Estimated by a model fitted to DFT

{"formula": "orthorhombic Rh2S3(100)/hexagonal SrAgP(10-10)", "xc": "ML-predicted r²SCAN+rVV10", "work of interfacial separation [J m-2]": 1.16}
{"formula": "tetragonal CoGa3(001)/cubic LiF(100)", "xc": "ML-predicted r²SCAN+rVV10", "remark": "this method failed a lab check: work of separation", "work of interfacial separation [J m-2]": 0.39}
{"formula": "cubic Mo(111)/cubic ZnTe(111)B", "xc": "ML-predicted r²SCAN+rVV10", "remark": "this method failed a lab check: work of separation", "work of interfacial separation [J m-2]": 2.21}
{"formula": "cubic ScS(100)/hexagonal MoP(10-10)", "xc": "ML-predicted r²SCAN+rVV10", "work of interfacial separation [J m-2]": 2.27}
{"formula": "trigonal NiTe2(0001)/cubic LiZn(111)", "xc": "ML-predicted r²SCAN+rVV10", "work of interfacial separation [J m-2]": 0.94}
{"formula": "cubic Ir(111)/tetragonal InBi(102)", "xc": "ML-predicted r²SCAN+rVV10", "work of interfacial separation [J m-2]": 2.36}
{"formula": "tetragonal VNi3(101)/hexagonal BaAgSb(11-20)", "xc": "ML-predicted r²SCAN+rVV10", "remark": "this method failed a lab check: work of separation", "work of interfacial separation [J m-2]": 2.5}
{"formula": "R-3m Sb(0001) on I4/mcm Ta2Ni(110)", "xc": "ML-predicted r²SCAN+rVV10", "work of interfacial separation [J m-2]": 2.96}
{"formula": "orthorhombic Ca2SiO4(110)/orthorhombic InI(001)", "xc": "ML-predicted r²SCAN+rVV10", "work of interfacial separation [J m-2]": 0.83}
{"formula": "tetragonal WSi2(001)/cubic CaF2(111)", "xc": "ML-predicted r²SCAN+rVV10", "remark": "this method failed a lab check: work of separation", "work of interfacial separation [J m-2]": 0.53}
{"formula": "cubic Cr3Si(100)/tetragonal CrO2(101)", "xc": "ML-predicted r²SCAN+rVV10", "work of interfacial separation [J m-2]": 3.06}
{"formula": "orthorhombic K2PtS2(001)/tetragonal NiSi3P4(100)", "xc": "ML-predicted r²SCAN+rVV10", "work of interfacial separation [J m-2]": 0.35}